Output of a DFT surrogate (not first-principles results).

CsK2ReO5 [Immm] by ML-r2SCAN + SOC => conduction spin splitting coefficient α 0.0000 eV Å
Rb2Ce(AsO4)2 [I41/amd] by ML-r2SCAN + SOC => conduction spin splitting coefficient α 0.0000 eV Å
SnInCdCl₅ [#1] by ML-r2SCAN + SOC => conduction spin splitting coefficient α 0.2948 eV Å
TaPNCl₇ [#14] by ML-r2SCAN + SOC => conduction spin splitting coefficient α 0.0000 eV Å